Machine-learning estimates, not calculations

| crystal | symmetry | case | method | remark | result |
|---|---|---|---|---|---|
| ZnS | F-43m | +3 state of diffusing Sb interstitials, zinc-blende | ML-estimated HSE06 | - | migration energy 1.28 eV |
| 4H-SiC | P63mc | B substituting for C next to Sn substituting for C | ML-HSE06 | shallow levels aren't counted | +2/+1 transition level relative to the CBM (downward) 2.98 eV |
| wurtzite AlN | - | Ba at a site normally held by Al immediately neighbouring one Ti atom in place of a host Al atom | ML-predicted HSE06 | shallow levels aren't counted | location of ε(+2/+1) above the valence band edge 0.59 eV |
| hexagonal GaN | - | N interstitial and the Li_i defect side by side | ML-predicted HSE06 | shallow levels aren't counted | ε(+2/+1) − E_V 1.11 eV |
| α-Al2O3 | - | nearest-neighbor pair of substitutional tin on the aluminum sublattice and a Ga_Al substitution | ML-estimated HSE06 | shallow levels aren't counted | ε(-1/-3) − E_V 7.68 eV |
| bixbyite In2O3 | - | substitutional Se on the O site paired with W at a site normally held by In at nearest-neighbour distance | estimated HSE06 | shallow levels aren't counted | (+3/+2) level measured from the valence band maximum 2.54 eV |
| h-BN | P63/mmc | Ga on the B site paired with K replacing a B atom | ML-estimated HSE06 | shallow levels aren't counted | ε(0/-1) measured down from the conduction band edge 3.03 eV |
| garnet Y3Al5O12 | - | Ta(i) in charge state +5 | ML-predicted HSE06 | - | rate-limiting migration barrier 1.8 eV |